Provenance: each value below was estimated by a machine-learned model emulating the named method, and none was calculated or measured. Some random noise has been added.

Within the ML-predicted r2SCAN+rVV10 approximation, the interfacial work of separation (both surfaces relaxed, impurity retained by the one that binds it more strongly) for an interface holding 0.55 ML of B between Cu(111) and Ti$_{2}$N(111) (remark: this method has passed no lab check, and failed one on pairs that react) takes the value 3.73 J/m2.
Question: For W(110) on C-terminated W$_{2}$C(110) with 7.5 atoms of B per square nanometre between them (remark: not checked against measurements), what is the relaxed work of separation in ML-predicted DFT (r2SCAN)? Answer: 3.6 J/m2.
Q: What is the ML-predicted hybrid DFT (HSE06) pair binding energy (positive if bound) for neutral pair from neutral constituents for Mn(Ge)–Hf(i) in zinc-blende SiGe (No. 216, long-range-ordered alloy)? A: 2.4 eV.
Entry for Ag at an interstitial site in the interfacial region of ZrSi (FeB type)/Si(110) (remark: an idealized interface): ML-predicted DFT (r2SCAN) dopant segregation energy (best interface site relative to the semiconductor interior, negative if the interface is preferred) = -1.51 eV.
The ML-predicted hybrid DFT (HSE06) number for the trap binding energy (last interstitial only, all species neutral, positive if trapped) of an extra Ag atom between lattice sites trapped by a vacancy with one Zn on neighbouring lattice sites in Si-I is 4.17 eV.
